Task: estimate the ML model of a dielectric-dependent hybrid+SOC result for a lead metastannate/Ba0.5Sr0.5Zr0.75Sn0.25O3 heterostructure on a (001) KNbO3 substrate (remark: this method failed a lab check).
Answer: electron barrier from the first layer into the second 2.04 eV

Task: estimate the ML model of a dielectric-dependent hybrid+SOC result for a La0.5Bi0.5Al0.25Sc0.75O3/BaxSr1−xTiO3 (x = 0.5) heterostructure on a (001) Sr0.5Pb0.5SnO3 substrate (remark: this method failed a lab check).
Answer: electron barrier from the first layer into the second -1.02 eV

Task: estimate the ML model of a dielectric-dependent hybrid+SOC result for Ba0.5Ca0.5Zr0.5Hf0.5O3/BaSnO3 on Ba0.5Pb0.5TiO3(001) (remark: this method failed a lab check).
Answer: electron barrier from the first layer into the second -2.48 eV

Q: What does an ML model of a dielectric-dependent hybrid+SOC give for a LaxY1−xScO3 (x = 0.5)/lanthanum scandate heterostructure on a (001) BaTiO3 substrate (remark: this method failed a lab check)?
A: The electron barrier from the first layer into the second is -0.08 eV.

Task: estimate the ML model of a dielectric-dependent hybrid+SOC result for PbTiO3/LaSc0.75Lu0.25O3 on PbZr0.25Ti0.75O3(001) (remark: this method failed a lab check).
Answer: electron barrier from the first layer into the second 3.05 eV

Task: estimate the ML model of a dielectric-dependent hybrid+SOC result for a silver tantalate/lanthanum aluminate heterostructure on a (001) KTaO3 substrate (remark: this method failed a lab check).
Answer: electron barrier from the first layer into the second 1.48 eV

Task: estimate the ML model of a dielectric-dependent hybrid+SOC result for a strontium hafnate/silver niobate heterostructure on a (001) KTa0.75Nb0.25O3 substrate (remark: this method failed a lab check).
Answer: electron barrier from the first layer into the second -2.90 eV

Task: estimate the ML model of a dielectric-dependent hybrid+SOC result for KNbO3/SrHfO3 on NaSbO3(001) (remark: this method failed a lab check).
Answer: electron barrier from the first layer into the second 3.05 eV

Task: estimate the ML model of a dielectric-dependent hybrid+SOC result for a lead metastannate/BiGaO3 heterostructure on a (001) SrTiO3 substrate (remark: this method failed a lab check).
Answer: electron barrier from the first layer into the second 0.37 eV

Q: What does an ML model of a dielectric-dependent hybrid+SOC give for a BaxPb1−xZrO3 (x = 0.5)/lanthanum scandate heterostructure on a (001) Ba0.5Pb0.5Hf0.5Ti0.5O3 substrate (remark: this method failed a lab check)?
A: The electron barrier from the first layer into the second is 1.56 eV.

Q: What does an ML model of a dielectric-dependent hybrid+SOC give for AgSbO3/AgTa0.25Sb0.75O3 on Ba0.5Pb0.5TiO3(001) (remark: this method failed a lab check)?
A: The electron barrier from the first layer into the second is 1.03 eV.

Q: What does an ML model of a dielectric-dependent hybrid+SOC give for a Ba0.5Sr0.5Zr0.25Ti0.75O3/BiLuO3 heterostructure on a (001) BaTiO3 substrate (remark: this method failed a lab check)?
A: The electron barrier from the first layer into the second is 1.19 eV.

Q: What does an ML model of a dielectric-dependent hybrid+SOC give for a β-(InxGa1−x)2O3 (x = 0.125)/β-(AlxGa1−x)2O3 (x = 0.75) heterostructure on a (−201) β-Al1.25Ga0.75O3 substrate (remark: this method failed a lab check)?
A: The electron barrier from the first layer into the second is 1.44 eV.

Q: What does an ML model of a dielectric-dependent hybrid+SOC give for a β-Al1.25In0.5Ga0.25O3/β-Al0.25In0.25Ga1.5O3 heterostructure on a (−201) β-Ga2O3 substrate (remark: this method failed a lab check)?
A: The electron barrier from the first layer into the second is -0.51 eV.

Q: What does an ML model of a dielectric-dependent hybrid+SOC give for AgNbO3/KTa0.5Nb0.5O3 on CaHfO3(001) (remark: this method failed a lab check)?
A: The electron barrier from the first layer into the second is 0.27 eV.

Q: What does an ML model of a dielectric-dependent hybrid+SOC give for β-Al1.25In0.5Ga0.25O3/β-Al0.75In0.25GaO3 on β-Ga2O3(010) (remark: this method failed a lab check)?
A: The electron barrier from the first layer into the second is 0.12 eV.

Task: estimate the ML model of a dielectric-dependent hybrid+SOC result for SrHf0.25Sn0.75O3/SrZr0.25Hf0.75O3 on AgNbO3(001) (remark: this method failed a lab check).
Answer: electron barrier from the first layer into the second 0.83 eV

Task: estimate the ML model of a dielectric-dependent hybrid+SOC result for a Ba0.5Sr0.5Ti0.5Ge0.5O3/LaGaxSc1−xO3 (x = 0.5) heterostructure on a (001) SrTiO3 substrate (remark: this method failed a lab check).
Answer: electron barrier from the first layer into the second 1.98 eV

Task: estimate the ML model of a dielectric-dependent hybrid+SOC result for a KxAg1−xSbO3 (x = 0.5)/sodium antimonate heterostructure on a (001) SrTiO3 substrate (remark: this method failed a lab check).
Answer: electron barrier from the first layer into the second 0.99 eV

Task: estimate the ML model of a dielectric-dependent hybrid+SOC result for a potassium tantalate/BaZrxTi1−xO3 (x = 0.5) heterostructure on a (001) KTa0.5Nb0.5O3 substrate (remark: this method failed a lab check).
Answer: electron barrier from the first layer into the second 0.47 eV

Q: What does an ML model of a dielectric-dependent hybrid+SOC give for β-In0.25Ga1.75O3/β-Al1.25In0.25Ga0.5O3 on β-In0.25Ga1.75O3(001) (remark: this method failed a lab check)?
A: The electron barrier from the first layer into the second is 0.76 eV.

Task: estimate the ML model of a dielectric-dependent hybrid+SOC result for a potassium tantalate/KxAg1−xNbO3 (x = 0.5) heterostructure on a (001) Ca0.5Pb0.5SnO3 substrate (remark: this method failed a lab check).
Answer: electron barrier from the first layer into the second -0.61 eV

Q: What does an ML model of a dielectric-dependent hybrid+SOC give for a β-AlInxGa1−xO3 (x = 0.25)/β-(AlxIn1−x)2O3 (x = 0.75) heterostructure on a (001) β-Ga2O3 substrate (remark: this method failed a lab check)?
A: The electron barrier from the first layer into the second is 0.27 eV.

Q: What does an ML model of a dielectric-dependent hybrid+SOC give for a β-(AlxGa1−x)2O3 (x = 0.125)/β-RuGaO3 heterostructure on a (010) β-Ga2O3 substrate (remark: this method failed a lab check)?
A: The electron barrier from the first layer into the second is -0.44 eV.